Estimates, from a fitted model

# ML-estimated band gap [eV]; ML-estimated energy of formation [eV/atom]; ML-estimated highest phonon frequency [cm⁻¹]; ML-estimated high-frequency dielectric constant
K0.06Na2.94Bi 0.18, -0.46, 180, 10.5
Mg2LaZnH7 2.69, -0.38, 1400, 5.2
Na4FeSbW2Se9 1.22, -0.71, 310, 6.7
Li3AlP0.12Sb1.88 1.25, -0.57, 400, 9.1
Zn2MoS0.06Se0.94O7 (#4) 4.30, -1.7, 980, 3.37
Nd2EuCu2Se6 1.09, -1.5, 220, 9.9
EuHfHgS4 (Ama2) 2.01, -1.6, 350, 6.6
TlBi5Se8 (#12) 0.40, -0.33, 170, 20.5
Ge0.14Sn0.86Se 0.85, -0.42, 200, 15.8
Tl2Rb3P3O12 3.18, -2.2, 1100, 2.86
Sn0.16In0.84Bi2Te4 0.32, -0.27, 150, 27.8
Na5Sn0.9Si0.1Sb3 0.69, -0.42, 260, 9.4
Sr3Mn2O7 (#36) 1.33, -2.7, 680, 5.6
Al2Ag2Bi2Se3Cl8 1.99, -1.0, 450, 4.86
Co0.2Ir0.8Si3P3 1.66, -0.53, 530, 14.1
SbAsTeSe2 0.60, -0.19, 210, 31.7
CdS0.27Se0.73 1.86, -0.75, 270, 5.9
SbS1.9Te0.1 1.62, -0.23, 380, 11.4
BaFe2B2O7 2.24, -2.4, 1300, 3.75
MgBiO(PO4) 4.03, -2.4, 1100, 3.50
BiMn0.99Hf0.01O3 0.91, -1.7, 600, 7.9
ErCl2.95F0.05O12 7.65, -0.63, 1300, 2.63
Zn0.15Ca0.85S 3.85, -2.2, 310, 4.74
Y4Cu2Te7 0.88, -1.3, 190, 9.1